Predictions of a model fitted to DFT for real and hypothetical materials (not simulated directly).

When Cu(111) on MgSiN2(100) (β-NaFeO2 structure) is calculated with ML-r2SCAN+rVV10 with HSE06 band edges, the electron barrier height is 3.30 eV.